Surrogate-model predictions for known or invented materials

[ML-DFT-r2SCAN] amorphous SiO2/HfO2 interface modified by an oxide layer of 50 at.% Al and 50 at.% Ho on a cation basis (remark: a learned potential made the glass; this method failed a lab check; the HfO2 is largely crystalline): Vt shift = -0.15 V
[ML-r2SCAN+rVV10, quasi-harmonic to first order] TiTa2Te6 (space group C2/m): direction-averaged linear expansion coefficient αL(300 K) computed with the r2SCAN functional = 16 ppm/°C
[ML-DFT-HSE06] Pa3ClO6F2 (space group Cmcm): optical permittivity ε_opt = 3.7
[ML-DFT-HSE06] amorphous Sb27Te73 (remark: a learned potential made the glass): estimated E_gap (excl. tail states) = 1.1 eV
[ML-DFT-PBEsol] SeTiPt4Al2 (space group I-4m2): K0 = 133 GPa
[ML-r2SCAN+rVV10] cubic CdF2(111)/trigonal SrZn2P2(0001) stack (remark: this method failed a lab check): work of separation = 0.7 J m-2
[ML-r2SCAN+rVV10] Ba2Cr4GeS10 (space group P-1): hole effective mass mp* = 4 m_e
[ML-DFT-r2SCAN] HfO2 with a VN overlayer (remark: a learned potential made the glass): W_sep (unrelaxed) = 1.9 J m-2
[ML-DFT-r2SCAN] HfGa (space group P4/mmm): estimated band gap = 0.0 eV
[ML-r2SCAN+rVV10] Li3I2Br(110) slab (space group Cmc21): γ_surf = 0.2 J m-2
[ML-DFT-r2SCAN] glassy 86.4SiO2-10.2Sc2O3-3.4Ta2O5 (mol%) (remark: a learned potential made the glass): E_form = -3.0 eV/atom
[ML-DFT-r2SCAN] Ge2Nb9S6 (space group P-62m): K0 = 112 GPa